Surrogate-model predictions

Within ML-estimated r2SCAN+rVV10, a film of hexagonal cadmium selenide (11-20) on K2PtS2 (001) is found to have an ideal work of separation of 0.29 J m-2.
Within ML-estimated r2SCAN+rVV10, the zirconia (100) (polar orthorhombic hafnia type)–scandium (0001) interface (remark: this method failed a lab check: a work of adhesion's change between two substrates) is found to have an ideal work of separation of 2.65 J m-2.
Within ML-estimated r2SCAN+rVV10, a film of rubidium hexachloroplumbate (111) on hexagonal cadmium selenide (10-10) is found to have an ideal work of separation of 0.27 J m-2.
a film of antimony telluride (0001) on cesium tellurium chloride (111) was studied in ML-estimated r2SCAN+rVV10, where its ideal work of separation equals 0.21 J m-2.
a film of SrPd5 (10-10) on Mo5Ge3 (101) was studied in ML-estimated r2SCAN+rVV10, where its ideal work of separation equals 3.7 J m-2.
Pm-3m TaIr3(111) on P6/mmm SrPd5(0001) was studied in ML-estimated r2SCAN+rVV10, where its ideal work of separation equals 4.49 J m-2.
a film of CuAl (001) on yttrium hexaboride (110) was studied in ML-estimated r2SCAN+rVV10, where its ideal work of separation equals 2.77 J m-2.
Pm-3m SrTiO3(100) on Fm-3m HoN(100) was studied in ML-estimated r2SCAN+rVV10, where its ideal work of separation equals 1.56 J m-2.
the WC-terminated ζ-Fe2N-type ditungsten carbide (110)–niobium (110) interface was studied in ML-estimated r2SCAN+rVV10 (remark: this method has passed no lab check, and failed one on pairs that react), where its ideal work of separation equals 4.92 J m-2.
a film of calcium oxide (100) on cadmium tin arsenide (110) was studied in ML-estimated r2SCAN+rVV10, where its ideal work of separation equals 0.44 J m-2.
Pm-3m ScPt3(110) on R-3m KHoS2(0001) was studied in ML-estimated r2SCAN+rVV10 (remark: this method failed a lab check: work of separation), where its ideal work of separation equals 0.5 J m-2.
Within ML-estimated r2SCAN+rVV10, a film of rhodium (100) on NbIr (110) is found to have an ideal work of separation of 5.66 J m-2.